Estimated by a model fitted to DFT

{"compound": "baddeleyite-type hafnia", "system": "hydrogen interstitial next to phosphorus incorporated on the hafnium sublattice (H_i–P_Hf)", "method": "ML-DFT-HSE06", "binding energy (positive if they attract) (Fermi level at the host's own trapped hole's level) [eV]": 0.51}
{"compound": "wurtzite ZnO", "space_group": "P63mc", "system": "Li on Zn's site next to P on O's site", "method": "estimated DFT-HSE06", "binding energy (positive if they attract) (between neutral defects) [eV]": 1.9}
{"compound": "4H-silicon carbide", "space_group": "P63mc", "system": "vanadium incorporated on the silicon sublattice next to indium incorporated on the silicon sublattice", "method": "ML-DFT-HSE06", "binding energy (positive if they attract) (Fermi level at mid-gap) [eV]": 0.21}
{"compound": "monoclinic zirconium dioxide", "space_group": "P21/c", "system": "scandium incorporated on the zirconium sublattice next to sulfur incorporated on the oxygen sublattice (ScZr–SO)", "method": "estimated DFT-HSE06", "binding energy (positive if they attract) (between neutral defects) [eV]": 1.45}
{"compound": "wurtzite aluminum nitride", "space_group": "P63mc", "system": "magnesium incorporated on the aluminum sublattice next to lutetium incorporated on the aluminum sublattice (MgAl–LuAl)", "method": "estimated DFT-HSE06", "binding energy (positive if they attract) (Lu_Al(0) + Mg_Al(-1) → Lu_Al–Mg_Al(-1)) [eV]": -0.01}
{"compound": "alpha-stannous oxide", "system": "sulfur incorporated on the oxygen sublattice next to carbon incorporated on the oxygen sublattice (SO–CO)", "method": "surrogate DFT-HSE06", "binding energy (positive if they attract) (C_O(+4) + S_O(0) → C_O–S_O(+4)) [eV]": 0.52}
{"compound": "2H-molybdenum disulphide", "space_group": "P63/mmc", "system": "carbon interstitial next to the beryllium interstitial (C_i–Be_i)", "method": "ML-DFT-HSE06", "binding energy (positive if they attract) (Be_i(+1) + C_i(0) → Be_i–C_i(+1)) [eV]": 1.77}
{"compound": "wurtzite gallium(III) nitride", "space_group": "P63mc", "system": "manganese interstitial next to sulfur incorporated on the nitrogen sublattice (Mn_i–S_N)", "method": "ML-predicted DFT-HSE06", "binding energy (positive if they attract) (S_N(+1) + Mn_i(+1) → S_N–Mn_i(+2)) [eV]": -0.64}
{"compound": "cubic Y2O3", "space_group": "Ia-3", "system": "C on O's site next to C on O's site", "method": "estimated DFT-HSE06", "binding energy (positive if they attract) (C_O(+2) + C_O(+2) → C_O–C_O(+4)) [eV]": 3.58}
{"compound": "ordered Hf0.5Zr0.5O2", "space_group": "Pc", "system": "titanium incorporated on the hafnium sublattice next to lutetium incorporated on the zirconium sublattice (TiHf–LuZr), ordered alloy phase", "method": "ML-DFT-HSE06", "binding energy (positive if they attract) (Fermi level at the host's own trapped hole's level) [eV]": 0.12}
{"compound": "diamond-cubic Ge", "space_group": "Fd-3m", "system": "Si on Ge's site next to Zn on Ge's site", "method": "estimated DFT-HSE06", "binding energy (positive if they attract) (Fermi level at the valence band's top) [eV]": -0.05}
{"compound": "alpha-quartz silicon dioxide", "system": "fluorine interstitial next to scandium incorporated on the silicon sublattice (F_i–Sc_Si)", "method": "ML-estimated DFT-HSE06", "binding energy (positive if they attract) (Fermi level at the valence band's top) [eV]": 0.87}
{"compound": "rhombohedral LAO", "space_group": "R-3c", "system": "chromium interstitial next to silver incorporated on the aluminum sublattice (Cr_i–Ag_Al)", "method": "ML-predicted DFT-HSE06", "binding energy (positive if they attract) (Fermi level at the conduction band's bottom) [eV]": 0.27}
{"compound": "hexagonal boron nitride", "system": "fluorine incorporated on the nitrogen sublattice next to carbon incorporated on the boron sublattice (FN–CB)", "method": "estimated DFT-HSE06", "binding energy (positive if they attract) (C_B(0) + F_N(0) → C_B–F_N(0)) [eV]": 1.63}
{"compound": "β-silicon nitride", "space_group": "P63/m", "system": "titanium incorporated on the silicon sublattice next to sulfur incorporated on the nitrogen sublattice (TiSi–SN)", "method": "ML-predicted DFT-HSE06", "binding energy (positive if they attract) (S_N(-1) + Ti_Si(-1) → S_N–Ti_Si(-2)) [eV]": 0.43}
{"compound": "diamond cubic Si", "space_group": "Fd-3m", "system": "W on Si's site next to interstitial Co", "method": "ML-estimated DFT-HSE06", "binding energy (positive if they attract) (W_Si(0) + Co_i(+1) → W_Si–Co_i(+1)) [eV]": 0.46}
{"compound": "ZB gallium(III) arsenide", "system": "silicon incorporated on the gallium sublattice next to fluorine incorporated on the arsenic sublattice (SiGa–FAs)", "method": "ML-DFT-HSE06", "binding energy (positive if they attract) (between neutral defects) [eV]": 0.77}
{"compound": "c-indium(III) oxide", "system": "carbon interstitial next to hafnium incorporated on the indium sublattice (C_i–Hf_In)", "method": "estimated DFT-HSE06", "binding energy (positive if they attract) (Fermi level at the conduction band's bottom) [eV]": 0.31}
{"compound": "monoclinic gallium(III) oxide", "system": "molybdenum incorporated on the gallium sublattice next to hafnium incorporated on the gallium sublattice (MoGa–HfGa)", "method": "ML-predicted DFT-HSE06", "binding energy (positive if they attract) (Hf_Ga(+1) + Mo_Ga(0) → Hf_Ga–Mo_Ga(+1)) [eV]": 0.07}
{"compound": "diamond (carbon)", "system": "zinc at a substitutional site next to phosphorus at a substitutional site (ZnC–PC)", "method": "ML-DFT-HSE06", "binding energy (positive if they attract) (Fermi level at mid-gap) [eV]": 1.54}
{"compound": "α-aluminum oxide", "system": "chromium interstitial next to chlorine incorporated on the oxygen sublattice (Cr_i–Cl_O)", "method": "ML-DFT-HSE06", "binding energy (positive if they attract) (Cl_O(+1) + Cr_i(-1) → Cl_O–Cr_i(0)) [eV]": 1.12}
{"compound": "wurtzite BeO", "space_group": "P63mc", "system": "C on O's site next to Li on Be's site", "method": "ML-DFT-HSE06", "binding energy (positive if they attract) (C_O(+4) + Li_Be(-1) → C_O–Li_Be(+3)) [eV]": 3.89}
{"compound": "MgO", "space_group": "Fm-3m", "system": "vacancy of Mg next to interstitial vanadium (V, which isn't a vacancy)", "method": "ML-estimated DFT-HSE06", "binding energy (positive if they attract) (between neutral defects) [eV]": 10.93}